{"compound": "cubic V(100) contact to hexagonal Na₃P(0001)", "method": "ML-r²SCAN+rVV10 with HSE06 band edges", "remark": "this method failed a lab check", "n-type Schottky barrier height [eV]": -0.36}